Estimates, from a fitted model

# ML-estimated shear modulus [gigapascals]; ML-estimated melting point [kelvin]
Zr₀.₀₇Ti₀.₉₃O₂ = 89 1956
Ni₃N₂ = 82 1402
BaTiMnSe₂O₉ = 35.3 1217
Yb₂Ge₀.₁₂Si₁.₈₈O₇ = 69 2165
SrFe₂Nd₂O₇ = 74 1975
Ti₀.₄₃Cs₀.₅₇Se₂ = 8.3 927
hexagonal Li₂SW₃O₁₂ (No. 173) = 23.9 976
InO₂ = 65 1816
Sm2SrGa2O7 (I4/mmm) = 86 1878
CdNb = 57 1567
Ag2TiTeO6 = 37.4 1194
trigonal Cs₂Sr₂Si₂O₇ (No. 147) = 29.3 1541
TbMg2Ag = 25.8 1035
CaNd₂Al₂O₇ = 107 2049
Zr6GaSiC4 = 116 2603
BIr = 91 1915
Y₆Ti₃Au₈ = 37.7 1642
NaAlGe3O8 = 37.9 1460
Zr₂.₅Ag₂Sn₀.₅ = 39.0 1575
Gd₃GaB = 35.3 1362
Ce3Ag0.81V0.98Nb0.02S7 = 30.3 1697
Ba₀.₄₂Ni₄Sb₂.₃₇Sn₉.₆₃ = 41.1 994
SmNi₁₀Si₂ = 79 1624
La₂AlPt₉ = 71 2038
Ga₀.₉₇Al₀.₀₃N = 116 2238